Neural-network predictions for known or invented materials.

When Sr3Cs2Br8 (space group Pnnm) is calculated with ML-r²SCAN+rVV10, the electron effective mass is 0.4 electron masses.
When SnLaCsSe3 (space group P2_1/m) is calculated with ML-r²SCAN+rVV10, the electron effective mass is 0.5 electron masses.
We ran ML-r²SCAN+rVV10 on CaAg2Rb2Br6 (space group C2/m) and found that its electron effective mass is 0.4 electron masses.
When SrLiNaCl4 (space group P2_1/m) is calculated with ML-r²SCAN+rVV10, the electron effective mass is 0.5 electron masses.